Estimated by a model fitted to DFT

[ML-HSE06] beta-Ga2O3, 1NN complex of an interstitial C atom with Zr occupying one Ga site: energy lowering upon pairing, Zr_Ga(+1) + C_i(+1) → Zr_Ga–C_i(+2) = -0.46 eV
[ML-HSE06] TiO2 [P42/mnm], +1 state of substitutional F on the O sublattice diffusing with a O vacancy, rutile: energy barrier for diffusion (excluding formation) = 1.89 eV
[ML-HSE06] Si2N2O [Cmc21], nearest-neighbour configuration of an interstitial H atom and substitutional Ga on the Si site (remark: shallow levels aren't counted): location of ε(0/-2) above the valence band edge = 4.77 eV
[ML-predicted r2SCAN] HfO2 [P21/c], 0 state of S interstitial, monoclinic: activation energy for migration = 1.87 eV
[ML-predicted HSE06] wurtzite AlN, Se(N) diffusing via V(N), q = +2: activation energy for migration = 4.94 eV
[surrogate hybrid DFT (HSE06)] Ge [Fd-3m], vanadium migration by the interstitial mechanism, diamond-cubic, charge 0: migration barrier = 1.1 eV
[estimated HSE06] Al2O3, vacancy-mediated Sr_Al (V_Al partner) with charge -4, corundum: activation energy for migration = 2.71 eV
[surrogate HSE06] hexagonal GaN, nearest-neighbour configuration of Mo at a site normally held by Ga and Ca substituting for Ga (remark: shallow levels aren't counted): ε(+2/+1) − E_V = 1.29 eV